crystal & space group & functional & result \\
\hline
LaTh$_{4}$InGaCuC$_{3}$ & P4$_{2}$/nnm & ML-r2SCAN & stiffness coefficient c$_{33}$ 162 GPa \\
Rh8Ge3AsTe4 & R-3m & ML-r2SCAN & total density of states (TDOS) at E$_{F}$ 0.465 per eV per atom \\
K$_{4}$EuRu$_{3}$O$_{12}$ & C2/m & ML-r2SCAN & degree of spin polarisation at the Fermi energy 95 % \\
P63mc MoN(10-10) on F-43m ZnTe(100) & - & ML-r2SCAN+rVV10 & interfacial dipole -0.21 eV \\
K4Sr16Sb8I9Br3 & P1 & ML-HSE06 & predicted lowest direct bandgap 1.94 eV \\
C10H6LiN4O4 & I41/amd & ML-r2SCAN+rVV10 & elastic anisotropy (universal index) 7.6 \\
TiRh$_{9}$Zn$_{2}$ & P4/mmm & ML-r2SCAN & imaginary part of the dielectric function at 633 nm 32.7 \\
FrSn(CO$_{3}$)F & P$\bar{6}$m2 & ML-r2SCAN & m$_{e}$* in the ab plane 0.67 m0 \\
NaFeAlH6 & P63 & ML-r2SCAN shifted to the HSE06 gap & photon energy hν at the 10 per micron onset of direct absorption 4.76 eV \\
Zr3RhPt2 & P4/mmm & ML-r2SCAN & ratio of absorption cross-section to particle volume for a small sphere suspended in water at wavelengths of 700 to 1350 nm 4.32 μm²/μm³ \\
Y$_{4}$Mg$_{4}$Al$_{7}$InAu$_{8}$ & P4mm & ML-r2SCAN & cohesive energy E$_{c}$ including the spin-orbit interaction 3.98 eV/atom \\
Ba$_{6}$MgRu$_{2}$O$_{12}$ & C2/m & ML-r2SCAN & VB1–VB2 splitting in the spin channel of the VBM 0.009 eV \\